Estimates for ideal, clean interfaces

crystal & theory & remark & ideal work of separation [J m⁻²] \\
\hline
I4/mcm Pt3Ge(101) on I4/mcm CuAl2(211) & estimated r²SCAN+rVV10 & - & 3.6 \\
Cmcm BaZnOS(010) on P21/m In6S7(001) & estimated r²SCAN+rVV10 & - & 0.5 \\
Sr(001) on Re-ended ReB2(0001) (rhenium diboride structure) & estimated r²SCAN+rVV10 & this method has passed no lab check, and failed one on pairs that react & 1.9 \\
Y3Ge5(010) deposited on hexagonal CdSe(11-20) & estimated r²SCAN+rVV10 & this method failed a lab check: work of separation & 1 \\
Cu2ZnSiS4(010) deposited on PbZrO3(011) & estimated r²SCAN+rVV10 & - & 0.6 \\
Na3OCl(100) deposited on AlO2H(100) & estimated r²SCAN+rVV10 & - & 1.1 \\
ZrSi2(021) deposited on P(010) & estimated r²SCAN+rVV10 & this method failed a lab check: work of separation & 0.7 \\
KPrO2(0001) deposited on SnO(001) & estimated r²SCAN+rVV10 & - & 0.2 \\
Li(110) on a polar orthorhombic hafnia-structured ZrO2(100) substrate & estimated r²SCAN+rVV10 & this method failed a lab check: a work of adhesion's change between two substrates & 1.6 \\
perovskite CaSnO3(010) deposited on Sr2Sn(001) & estimated r²SCAN+rVV10 & - & 1.8 \\
TaSb2(10-1) deposited on InBO3(10-14) & estimated r²SCAN+rVV10 & this method failed a lab check: work of separation & 0.9 \\
ScB2(0001) deposited on Cu2CdSiSe4(110) & estimated r²SCAN+rVV10 & this method failed a lab check: work of separation & 2.1 \\
VRh3(100) deposited on hexagonal MoS2(0001) & estimated r²SCAN+rVV10 & this method failed a lab check: work of separation & 2 \\
ScPt(110) deposited on α-W(100) & estimated r²SCAN+rVV10 & - & 3.9 \\
CuAlTe2(110) deposited on BaMgF4(010) & estimated r²SCAN+rVV10 & - & 0.5 \\
I4/mcm V5Si3(110) on Pnma PbCl2(100) & estimated r²SCAN+rVV10 & this method failed a lab check: work of separation & 1.8 \\